# Machine-learning estimates for materials that may not exist

ML-DFT (r2SCAN) predicts that an amorphous SiO2/HfO2 stack with an oxide layer whose cations are 50% promethium and 50% vanadium at a combined areal density of 10.9×10¹⁴ cm⁻² (remark: a learned potential made the glass; this method failed a lab check; the HfO2 is largely crystalline) has a threshold voltage shift ΔV_th of -0.316 V.
ML-DFT (r2SCAN) gives the a-SiO2/a-HfO2 heterostructure with a ternary oxide interlayer of 50 cation% Gd and 50 cation% Ho (remark: a learned potential made the glass; this method failed a lab check; the HfO2 is largely crystalline) a threshold voltage shift ΔV_th of -0.389 V.
ML-DFT (r2SCAN) predicts that the a-SiO2/a-HfO2 heterostructure with a ternary oxide interlayer of 75 cation% In and 25 cation% Ga (remark: a learned potential made the glass; this method failed a lab check; the HfO2 is largely crystalline) has a threshold voltage shift ΔV_th of -0.109 V.
ML-DFT (r2SCAN) predicts that amorphous SiO2/HfO2 with an oxide layer of 50% La and 50% Ca (remark: a learned potential made the glass; this method failed a lab check; the HfO2 is largely crystalline) has a threshold voltage shift ΔV_th of -0.800 V.
ML-DFT (r2SCAN) predicts that the a-SiO2/a-HfO2 heterostructure with a ternary oxide interlayer of 50 cation% Be and 50 cation% In (remark: a learned potential made the glass; this method failed a lab check; the HfO2 is largely crystalline) has a threshold voltage shift ΔV_th of -0.038 V.
ML-DFT (r2SCAN) gives the a-SiO2/a-HfO2 heterostructure with a ternary oxide interlayer of 75 cation% Lu and 25 cation% Sm (remark: a learned potential made the glass; this method failed a lab check; the HfO2 is largely crystalline) a threshold voltage shift ΔV_th of -0.300 V.
ML-DFT (r2SCAN) gives the a-SiO2/a-HfO2 heterostructure with a ternary oxide interlayer of 50 cation% Ba and 50 cation% La (remark: a learned potential made the glass; this method failed a lab check; the HfO2 is largely crystalline) a threshold voltage shift ΔV_th of -1.063 V.
ML-DFT (r2SCAN) predicts that the a-SiO2/a-HfO2 heterostructure with a ternary oxide interlayer of 75 cation% B and 25 cation% Nb (remark: a learned potential made the glass; this method failed a lab check; the HfO2 is largely crystalline) has a threshold voltage shift ΔV_th of -0.137 V.